{"compound": "Nb3Ge(100)/ZnSb2O6(100)", "method": "ML-r2SCAN+rVV10 with HSE06 band edges", "remark": "this method failed a lab check", "E_c − E_F at the interface [eV]": -0.6}